sodium calcium lead oxide Na₂CaPbO₄ [Pbam, #55], 300 K; ML-r²SCAN; median speed (heat carriers): 2.77 km/s